Rough figures, taken from calculations and perturbed at random

{"compound": "alpha-Al2O3", "space_group": "R-3c", "system": "1NN complex of Zn substituting for Al with one Cu atom in an interstitial position", "method": "approximate HSE06", "remark": "Zn_Al–Cu_i can rearrange into a lower defect", "binding energy (positive if they attract) (Zn_Al(-1) + Cu_i(+2) → Zn_Al–Cu_i(+1)) [eV]": 1.19}